Output of a DFT surrogate for possibly hypothetical materials

an ML model of the study of a defect (r2SCAN+rVV10, against HSE06's band edges) run on InSb (space group P63mc), interstitial Sn (remark: further charges may be stable) finished: defect's formation energy in mid-gap, under the growth that favours it = 1.7 eV
ML-r²SCAN run on Rb3Sc2AlF12 (space group C2/c), at 300 K finished: isotopically pure lattice thermal conductivity = 1.0 W/(m K)
ML-r2SCAN+rVV10 with HSE06 band edges run on P-3m1 ZrS2 (0001) on top of F-43m GaN (110) finished: valence offset (film less substrate) = -0.3 eV
ML-r2SCAN with HSE06's shift run on amorphous Si38Hf37Ti25 oxide (remark: a learned potential made the glass; this method failed a lab check) finished: estimated Tauc gap = 4.4 eV
ML-HSE run on C7H10NO5P (space group C2) finished: estimated band gap = 5.4 eV
ML-r2SCAN+rVV10 with HSE06 band edges run on tetragonal Sn2ZnCdAs4 (space group I-4, #82), Li_Cd (remark: further charges may be stable) finished: transition level above valence band (0/-1) = 0.0 eV
ML-r²SCAN run on YB12/GaSb (001) Schottky contact finished: interface energy = 1.5 J/m²
ML-HSE run on orthorhombic ScCuSrS3 (space group Cmcm, #63), (130) surface, from the bulk band edges finished: ionization energy = 4.6 eV
ML-r2SCAN+rVV10 run on amorphous P67La29Al4 oxynitride with 44% N (remark: a learned potential made the glass) finished: Young's modulus = 93 GPa
ML-HSE run on rhombohedral BiRbO2 (space group R-3m, #166) finished: electronic permittivity = 4.5
ML-RPBE run on SnSbPRh12Pb (space group Pm-3m), (110) surface finished: adsorption energy of O by RPBE = 0.6 eV
ML-HSE06 on a learned potential's paths run on tetragonal AmCs2Cl6 (space group I4/mmm, #139), Cs_i migration, ion charge: 1, path: the easiest finished: migration barrier = 0.3 eV
ML-r²SCAN run on orthorhombic NiY2 (space group Pnma, #62), pair of Ni_Y and Y_Ni antisite defects, charge: 0 finished: energy to exchange two nearby atoms = 3.3 eV
ML-HSE run on monoclinic Ga2TiBa4O10 (space group P2/m, #10) finished: estimated band gap = 4.0 eV
ML-r2SCAN with HSE06's shift run on melt-quenched amorphous Se0.46Sb0.41S0.13 (remark: a learned potential made the glass; this method failed a lab check) finished: estimated Tauc gap = 1.4 eV
ML-r2SCAN+rVV10 run on amorphous Te57La35Ti8 oxide (remark: a learned potential made the glass) finished: density = 5.6 g/cm³
ML-r²SCAN run on tetragonal IrZnSr2O6 (space group I4/m, #87), (121) surface finished: ionization energy = 5.6 eV
ML-RPBE run on tetragonal Co2Ta (space group I4/mmm, #139), (110) surface finished: adsorption energy of OOH by RPBE = 2.3 eV
an ML model of a dielectric-dependent hybrid + SOC run on PbTiO3/Ba0.5Pb0.5TiO3 (substrate: SrTiO3(001)) (remark: this method failed a lab check) finished: electron barrier from the first layer into the second = -0.1 eV
ML-r²SCAN run on W2B/InAlAs2 (110) Schottky contact finished: interface energy = 2.1 J/m²
ML-r²SCAN run on orthorhombic AgSrAs2 (space group Cmcm, #63) finished: plasma frequency = 5.1 eV
ML-r2SCAN and r2SCAN+rVV10 run on orthorhombic Mg3SbAs (space group Amm2, #38) finished: electronic permittivity = 9
ML-HSE run on orthorhombic CuTaLi3O2F5 (space group Cmm2, #35), V_O (remark: further charges may be stable) finished: transition level above valence band (0/-1) = 2.5 eV
ML-r²SCAN run on monoclinic Al4Ge3O12 (space group Cc, #9) finished: shear modulus = 116 GPa